NaMgAs (F-43m, cubic), carbon-for-arsenic substitution
functional: an ML model of the study of a defect (r²SCAN+rVV10, against HSE06's band edges, with one trapped carrier's self-interaction removed)
remark: further charges may be stable
defect formation enthalpy at mid-gap E_F under the growth conditions most favourable to the defect: 2.5 eV

amorphous Al86Ta6N8 at 2.412 g/cm³
functional: ML-r²SCAN+rVV10
remark: a learned potential made the glass
formation energy: 0.0 eV atom⁻¹

interface of La₀.₅Y₀.₅LuO₃ with Ba₀.₅Ca₀.₅TiO₃ (substrate: Sr₀.₅Pb₀.₅Sn₀.₇₅Ti₀.₂₅O₃(001))
functional: an ML model of a dielectric-dependent hybrid + SOC
remark: this method failed a lab check
conduction-band offset (Ba₀.₅Ca₀.₅TiO₃ minus La₀.₅Y₀.₅LuO₃): -3.4 eV

ZnSe(110) covered by RuAl
functional: ML-r2SCAN
areal energy density of the interface: 1.1 J m⁻²

PtAg₃As₈ (Cm, monoclinic), (001) face
functional: an ML model of the study of adsorption in HSE06 (starting from r²SCAN's structures)
ΔE_ads(CO) at the HSE06 level: -0.2 eV

Sr dissolved in Ir at 450 K
functional: ML-r2SCAN
Gibbs free energy of grain boundary segregation: -2.3 eV

film of Pt₃Pd on a-HfO₂
functional: ML-r2SCAN
remark: a learned potential made the glass
unrelaxed work of separation: 1.5 J m⁻²

Li₂BiO₃ (P-1, triclinic), (100) face
functional: ML-r2SCAN
specific surface energy: 0.4 J m⁻²

orthorhombic BaAg₂(121)/trigonal SrZn₂As₂(10-11) interface
functional: ML-r²SCAN+rVV10
remark: this method failed a lab check
ideal work of separation: 0.9 J m⁻²

Al0.0625Ga0.9375As0.5Sb0.5/In0.75Al0.25As on InP(001)
functional: ML-HSE06 + SOC
remark: this method failed a lab check
valence-band offset (Al₀.₀₆₂₅Ga₀.₉₃₇₅As₀.₅Sb₀.₅ minus In₀.₇₅Al₀.₂₅As): 0.4 eV

Cs₂LiInP₂ (Ibam, orthorhombic)
functional: ML-r²SCAN+rVV10
ΔE_f: -0.7 eV atom⁻¹

Rh(001) on NbC(110) (rock salt structure)
functional: ML-r²SCAN+rVV10
remark: this method failed a lab check
ideal work of separation: 5.1 J m⁻²

Rh₃Ga₇ (Im-3m, cubic)
functional: ML-r2SCAN
room-temperature resistivity: 49 μΩ-cm

S16H15FN2Pd (C2/c)
functional: ML-r²SCAN+rVV10
CBM effective mass: 4 m₀

KLiCeSeO₂ (P2₁/m, monoclinic), (100) face, from the bulk band edges
functional: ML-r2SCAN
IP: 3.6 eV

double perovskite Sr₂ZnMoO₆ (I4/m, tetragonal)
functional: ML-r²SCAN+rVV10
effective mass of holes: 1.6 m₀